Neural-network predictions for materials that may not exist (not simulated directly):

ML-r2SCAN+rVV10 gives Ba6Bi3O2 (space group I4/mmm) a permittivity at 633 nm (ε1) of 8.4.

ML-DFT-r2SCAN gives Lu6Nb3C8 (space group P-31m) an interband ε2 (1.5 eV) of 16.3.

ML-DFT-r2SCAN gives CuAlTeS (space group I212121, no. 24) a highest phonon frequency of 423 cm-1.

ML-DFT-r2SCAN predicts that Sr5Cu2Sn5 (space group C2/m, no. 12) has an absorption of a small sphere in water (700 to 1350 nm) of 7.67 μm²/μm³.

ML-r2SCAN+rVV10 predicts that Pm-3m SmRh(111) on Pm-3m SrZrO3(100) has a shortest distance across of 2.24 Å.

ML-DFT-r2SCAN gives AlPdF6 (space group R-3, no. 148) (at 300 K) a median speed (heat carriers) of 3.50 km/s.

ML-r2SCAN+rVV10 gives manganese thiophosphate (MnPS3) (space group R-3, no. 148) (at 300 K) a tunnelling percent of conductivity of 3.2.

ML-DFT-r2SCAN gives La4ZrZn5 (space group P4/mmm, no. 123) a reflectance (550 nm) of 59.9 %.